Within ML-r2SCAN+rVV10, rhombohedral Bi<sub>4</sub>Te<sub>3</sub>S<sub>3</sub> [R3m] is found to have an ω<sub>LO</sub>,max at Γ of 236 cm⁻¹.
Within ML-r²SCAN, monoclinic Mg<sub>6</sub>Nb<sub>3</sub>AlIn<sub>2</sub>N<sub>12</sub> [C2/c] is found to have a polaron binding energy E<sub>p</sub> (holes) of 112 meV.